A fitted model's guesses for known or invented materials (not first-principles results):

ML-DFT (r2SCAN) predicts that EuAgMg intermetallic in Pnma has a width of the hyperbolic region of 0.000 eV.